Estimated by a model fitted to DFT

{"compound": "hexagonal SrPd₅ (11-21)/hexagonal LiPd (10-10)", "method": "ML-predicted r2SCAN+rVV10", "work of separation W_sep [J m⁻²]": 2.6}